Machine-learning estimates, not calculations

1. cubic trimolybdenum silicide (110) on tetragonal InGaAs<sub>2</sub>(100) [zincblende (110)]: ML-estimated r2SCAN+rVV10 (remark: this method failed a lab check: work of separation) W<sub>sep</sub> 3.28 J m⁻²
2. cerium(001) on a Ta-terminated Ta<sub>2</sub>AlC(0001) substrate: ML-estimated r2SCAN+rVV10 (remark: this method has passed no lab check, and failed one on pairs that react) W<sub>sep</sub> 3.54 J m⁻²
3. P6/mmm YCu5(11-21) on C2/m In2Ge2O7(110): ML-estimated r2SCAN+rVV10 (remark: this method failed a lab check: work of separation) W<sub>sep</sub> 2.11 J m⁻²
4. hexagonal iron monostannide (0001) on hexagonal tungsten diselenide (0001): ML-estimated r2SCAN+rVV10 (remark: this method failed a lab check: work of separation) W<sub>sep</sub> 0.36 J m⁻²
5. cubic tantalum nitride (100) on cubic indium arsenide (110): ML-estimated r2SCAN+rVV10 (remark: this method failed a lab check: work of separation) W<sub>sep</sub> 1.22 J m⁻²
6. C11b TaNi<sub>2</sub>(112) on orthorhombic Pd<sub>7</sub>Se<sub>4</sub>(010): ML-estimated r2SCAN+rVV10 W<sub>sep</sub> 4.18 J m⁻²
7. Fm-3m Co(111) on P-3m1 NiTe2(0001): ML-estimated r2SCAN+rVV10 W<sub>sep</sub> 2.06 J m⁻²
8. P63/mmc V2AlC(0001) on P63/mmc Re(0001): ML-estimated r2SCAN+rVV10 W<sub>sep</sub> 5.94 J m⁻²
9. hexagonal Ti<sub>2</sub>AlC(0001) on tetragonal tantalum dioxide (101): ML-estimated r2SCAN+rVV10 W<sub>sep</sub> 3.29 J m⁻²
10. hexagonal NbAu<sub>2</sub>(10-10) on rhombohedral PdCoO<sub>2</sub>(01-15): ML-estimated r2SCAN+rVV10 W<sub>sep</sub> 4.31 J m⁻²
11. tetragonal bismuth oxyfluoride (001) on trigonal CaMg<sub>2</sub>As<sub>2</sub>(0001): ML-estimated r2SCAN+rVV10 W<sub>sep</sub> 0.94 J m⁻²
12. tetragonal NbPd<sub>3</sub>(112) on monoclinic tantalum ditelluride (20-1): ML-estimated r2SCAN+rVV10 W<sub>sep</sub> 1.49 J m⁻²
13. cubic TiIr<sub>3</sub>(110) on rhombohedral SmSI(0001): ML-estimated r2SCAN+rVV10 (remark: this method failed a lab check: work of separation) W<sub>sep</sub> 0.9 J m⁻²
14. P4/mmm FeNi(100) on R-3m MoB2(10-14): ML-estimated r2SCAN+rVV10 W<sub>sep</sub> 4.02 J m⁻²
15. hexagonal Zr<sub>5</sub>Ge<sub>3</sub>(10-10) on tetragonal MgAs<sub>4</sub>(100): ML-estimated r2SCAN+rVV10 (remark: this method failed a lab check: work of separation) W<sub>sep</sub> 2.68 J m⁻²
16. 3C-Ag(111) on tetragonal dititanium nitride (110): ML-estimated r2SCAN+rVV10 W<sub>sep</sub> 2.77 J m⁻²